formula & method & interface energy [J/m²] \\
\hline
ditungsten boride/aluminum arsenide (110) & ML-DFT-r2SCAN & 2.2 \\
tungsten disilicide/Ga2AsP(110) & ML-DFT-r2SCAN & 1.9 \\
lanthanum disilicide/zinc oxide (10-10) & ML-DFT-r2SCAN & -2.7 \\
gadolinium/aluminum antimonide (110) & ML-DFT-r2SCAN & -1.9 \\
AuIn2/indium arsenide (110) & ML-DFT-r2SCAN & 0.7 \\
YGa6/aluminum nitride (000-1) & ML-DFT-r2SCAN & 1.5 \\
palladium monosilicide/3C-SiC(110) & ML-DFT-r2SCAN & 2.0 \\
Ta2Ni/beryllium telluride (110) & ML-DFT-r2SCAN & 1.2 \\